Approximate values from a learned model (not simulated directly)

an ML model of a dielectric-dependent hybrid + SOC run on SrHfO3–CaHfO3 heterointerface, strained to CaHfO3 (001) (remark: this method failed a lab check) finished: conduction band lineup (CaHfO3 measured from SrHfO3) = 0.4 eV
ML-DFT (r2SCAN) run on NiZn on amorphous HfO2 (remark: a learned potential made the glass) finished: work per unit area to separate the interface without relaxation = 1.2 J m⁻²
ML-DFT (r2SCAN) run on monoclinic Y2Sc4Si6O21 (P2_1/c, #14) finished: direction-averaged coefficient of linear thermal expansion (CLTE) at 300 K = 3 ppm/°C
ML-r2SCAN+rVV10 run on monolayer GaTe on MoSi2(110) finished: energy per unit area to separate the interface into unrelaxed slabs = 0.8 J m⁻²
ML-DFT (r2SCAN) run on Si-Bi-Nb-O glass (cation ratio Si:Bi:Nb = 49:44:7) (remark: a learned potential made the glass) finished: static relative permittivity εr = 13
ML-r2SCAN+rVV10 run on triclinic C31H26N2O4S2 (P1, #1) finished: heat of formation = -0.1 eV/atom
ML-DFT (r2SCAN) run on rhombohedral In2Ti4N5 (R-3m, #166) finished: estimated energy band gap = 0.0 eV
ML-DFT (r2SCAN) run on SiGa on amorphous HfO2 (remark: a learned potential made the glass) finished: work per unit area to separate the interface without relaxation = 1.6 J m⁻²
ML-r2SCAN with HSE06 band edges run on triclinic Ca2TiSnSi2O10 (P-1, #2), substitutional yttrium impurity at the calcium site (remark: further charges may be stable) finished: E(1+/0) - E_VBM = 3.9 eV
ML-DFT (r2SCAN) run on monoclinic Sr8Au2Al (C2/m, #12) finished: ωp = 1.9 eV
ML-r2SCAN+rVV10 with HSE06 band edges run on P63/mmc Pm(0001) on Fm-3m KCl(100) (remark: this method failed a lab check; 4f levels left out) finished: ΦBn = 0.9 eV
ML-DFT (r2SCAN) run on tetragonal CuCd2MnTe4 (I-42m, #121), neutral copper vacancy, Cu-rich growth conditions finished: formation energy = 1.0 eV